Properties predicted by machine learning for known or invented materials.

At the ML-r²SCAN+rVV10 with HSE06 band edges level, the scheelite-type CaWO<sub>4</sub>(001)/Au(111) interface shows an n-type Schottky barrier height of 1.86 eV.
According to ML-r²SCAN+rVV10 with HSE06 band edges, the orthorhombic perovskite-type LaScO<sub>3</sub>(100)/Mo(110) interface has an n-type Schottky barrier height of 1.66 eV.
At the ML-r²SCAN+rVV10 with HSE06 band edges level, the rutile-type MgF<sub>2</sub>(110)/Cu(111) interface shows an n-type Schottky barrier height of 3.00 eV.
At the ML-r²SCAN+rVV10 with HSE06 band edges level, the spinel-type MgAl<sub>2</sub>O<sub>4</sub>(001)/Ni(001) interface shows an n-type Schottky barrier height of 3.18 eV.
At the ML-r²SCAN+rVV10 with HSE06 band edges level, the GeO<sub>2</sub>(110) (rutile type)/CuZn(110) interface shows an n-type Schottky barrier height of 0.63 eV.
At the ML-r²SCAN+rVV10 with HSE06 band edges level, the orthorhombic perovskite-type CaSnO<sub>3</sub>(001)/Ir(001) interface shows an n-type Schottky barrier height of 1.13 eV.
At the ML-r²SCAN+rVV10 with HSE06 band edges level, the orthorhombic perovskite-type LaInO<sub>3</sub>(100)/Pt(001) interface shows an n-type Schottky barrier height of 2.04 eV.
According to ML-r²SCAN+rVV10 with HSE06 band edges, the HfO<sub>2</sub>(−111) (baddeleyite type)/TiN(001) interface has an n-type Schottky barrier height of 1.28 eV.
At the ML-r²SCAN+rVV10 with HSE06 band edges level, the Al-terminated γ-LiAlO2-type LiAlO<sub>2</sub>(101)/Rh(001) interface shows an n-type Schottky barrier height of 3.53 eV.
According to ML-r²SCAN+rVV10 with HSE06 band edges, Al(111) on ZnAl2O4(001) (spinel structure) has an n-type Schottky barrier height of 1.74 eV.
According to ML-r²SCAN+rVV10 with HSE06 band edges, the Al-terminated γ-LiAlO2-type LiAlO<sub>2</sub>(101)/Re(0001) interface has an n-type Schottky barrier height of 3.18 eV.
According to ML-r²SCAN+rVV10 with HSE06 band edges, the wurtzite-type ZnO(11−20)/RuAl(110) interface has an n-type Schottky barrier height of -0.04 eV.
According to ML-r²SCAN+rVV10 with HSE06 band edges, the rock salt-type SrO(001)/Ta(110) interface has an n-type Schottky barrier height of 0.60 eV.
At the ML-r²SCAN+rVV10 with HSE06 band edges level, the C(110) (diamond type)/CuAu(101) interface shows an n-type Schottky barrier height of 4.04 eV.
At the ML-r²SCAN+rVV10 with HSE06 band edges level, the olivine-type Mg<sub>2</sub>SiO<sub>4</sub>(100)/Ni(001) interface shows an n-type Schottky barrier height of 3.33 eV.
At the ML-r²SCAN+rVV10 with HSE06 band edges level, the rock salt-type LiF(001)/V(110) interface shows an n-type Schottky barrier height of 5.02 eV.
According to ML-r²SCAN+rVV10 with HSE06 band edges, Rh(001) on CdF2(111) (fluorite structure) has an n-type Schottky barrier height of 0.76 eV.
At the ML-r²SCAN+rVV10 with HSE06 band edges level, the fluorite-type PbF<sub>2</sub>(111)/Pt<sub>3</sub>Sn(111) interface shows an n-type Schottky barrier height of 2.82 eV.
According to ML-r²SCAN+rVV10 with HSE06 band edges, the Ca-terminated orthorhombic perovskite-type CaSnO<sub>3</sub>(010)/Au(111) interface has an n-type Schottky barrier height of 1.62 eV.
At the ML-r²SCAN+rVV10 with HSE06 band edges level, the B-type pentoxide-type Ta<sub>2</sub>O<sub>5</sub>(111)/Au(001) interface shows an n-type Schottky barrier height of 1.50 eV.
At the ML-r²SCAN+rVV10 with HSE06 band edges level, the sinoite-type Si<sub>2</sub>N<sub>2</sub>O(110)/Ba(110) interface shows an n-type Schottky barrier height of 3.07 eV.
According to ML-r²SCAN+rVV10 with HSE06 band edges, the scheelite-type CaWO<sub>4</sub>(001)/Zr(0001) interface has an n-type Schottky barrier height of 1.03 eV.
According to ML-r²SCAN+rVV10 with HSE06 band edges, Rh(111) on SiC(11−20) (4H structure) has an n-type Schottky barrier height of 1.76 eV.
According to ML-r²SCAN+rVV10 with HSE06 band edges, the shcherbinaite-type V<sub>2</sub>O<sub>5</sub>(001)/Ba(110) interface has an n-type Schottky barrier height of 0.36 eV.
At the ML-r²SCAN+rVV10 with HSE06 band edges level, the scheelite-type LiYF<sub>4</sub>(101)/Cu(001) interface shows an n-type Schottky barrier height of 4.00 eV.
At the ML-r²SCAN+rVV10 with HSE06 band edges level, the fluorite-type PbF<sub>2</sub>(111)/Ru(0001) interface shows an n-type Schottky barrier height of 2.38 eV.
At the ML-r²SCAN+rVV10 with HSE06 band edges level, the orthorhombic perovskite-type LaScO<sub>3</sub>(001)/Bi(0001) interface shows an n-type Schottky barrier height of 3.11 eV.
According to ML-r²SCAN+rVV10 with HSE06 band edges, the rhombohedral trifluoride-type AlF<sub>3</sub>(10−10)/Mg(0001) interface has an n-type Schottky barrier height of 2.28 eV.
At the ML-r²SCAN+rVV10 with HSE06 band edges level, the monoclinic tungsten trioxide-type WO<sub>3</sub>(−101)/Sb(0001) interface shows an n-type Schottky barrier height of 0.15 eV.
At the ML-r²SCAN+rVV10 with HSE06 band edges level, the ZrO<sub>2</sub>(110) (polar orthorhombic hafnia type)/Ti(0001) interface shows an n-type Schottky barrier height of 1.05 eV.
At the ML-r²SCAN+rVV10 with HSE06 band edges level, the HfO<sub>2</sub>(−111) (baddeleyite type)/Al<sub>3</sub>Sc(111) interface shows an n-type Schottky barrier height of 1.58 eV.
At the ML-r²SCAN+rVV10 with HSE06 band edges level, the lithiophosphate-type Li<sub>3</sub>PO<sub>4</sub>(110)/Pd(001) interface shows an n-type Schottky barrier height of 5.02 eV.